Rough figures, taken from calculations and perturbed at random

| compound | symmetry | case | functional | remark | result |
|---|---|---|---|---|---|
| baddeleyite (zirconium dioxide) | - | (Si_Zr–Ga_Zr) defect complex | approximate HSE06 | some electrons of Ga_Zr–Si_Zr(-3) may be the host's own; the host may rearrange around Ga_Zr–Si_Zr(-3); some electrons of Si_Zr(-2) may be the host's own | binding energy (positive if they attract) (Ga_Zr(-1) + Si_Zr(-2) → Ga_Zr–Si_Zr(-3)) 0.01 eV |
| monoclinic HfO2 | P21/c | Y on Hf's site next to Zr on Hf's site | approximate HSE06 | - | binding energy (positive if they attract) (between neutral defects) 0.61 eV |
| beta-silicon carbide | - | (B_Si–B_Si) defect complex | approximate HSE06 | - | binding energy (positive if they attract) (B_Si(-1) + B_Si(-1) → B_Si–B_Si(-2)) -0.3 eV |